Estimates for ideal, clean interfaces

According to estimated r2SCAN+rVV10, R3̄ CaSnO₃(101̄4) on P2₁/c LaTaO₄(100) has a work of interfacial separation of 1.57 J/m^2. According to estimated r2SCAN+rVV10, Fm3̄m Ir(110) on Pm3̄m TmTl(110) has a work of interfacial separation of 4.55 J/m^2. According to estimated r2SCAN+rVV10, P212121 KAs(001) on F-43m YPtSb(100) has a work of interfacial separation of 0.92 J/m^2. At the estimated r2SCAN+rVV10 level, P4/mmm FePt(101) on I4/mcm V₅Si₃(100) shows a work of interfacial separation of 4.42 J/m^2.